barium strontium zinc arsenide BaSrZnAs2 (space group #36) / ML-r2SCAN meta-GGA (remark: without LO-TO splitting) / top zone-centre optical mode 203 cm-1
largely disordered AlPd electrode on a-ZrO2 / ML-r2SCAN meta-GGA (remark: a learned potential made the glass; this method failed a lab check) / effective work function (EWF) 3.82 eV